Surrogate-model predictions

Crystal, Functional, Remark, Work of separation [J/m²]
InI(001) on top of hexagonal MoTe2(0001), ML-predicted r2SCAN+rVV10, -, 0.29
Co2AlSi2(0001) on top of Pd(110), ML-predicted r2SCAN+rVV10, -, 4.25
Ni3S2(10-11) on top of HfSiS(001), ML-predicted r2SCAN+rVV10, -, 0.55
TiAl(001) on top of PdAs2(111), ML-predicted r2SCAN+rVV10, -, 3.94
LaMg3(100) on top of PbSb2O6(10-12), ML-predicted r2SCAN+rVV10, this method failed a lab check: work of separation, 3.77
R-3 CrGeTe3(0001) on P4/nmm LaOF(101), ML-predicted r2SCAN+rVV10, -, 0.43
I4/mmm Pt2Si(101) on R-3c TeO3(01-12), ML-predicted r2SCAN+rVV10, this method failed a lab check: work of separation, 2.34
Pm-3m ZrRu(110) on R-3m Ti5Al2C3(0001), ML-predicted r2SCAN+rVV10, -, 4.41
PrCd(111) on top of RuGa2(001), ML-predicted r2SCAN+rVV10, this method failed a lab check: work of separation, 2.56
ZrS3(001) on top of cubic GaN(110), ML-predicted r2SCAN+rVV10, -, 0.34
ZnTe(100) on top of BaHfN2(001), ML-predicted r2SCAN+rVV10, -, 1.2
Co2MnGa(110) on top of Ta2B(001), ML-predicted r2SCAN+rVV10, -, 4.75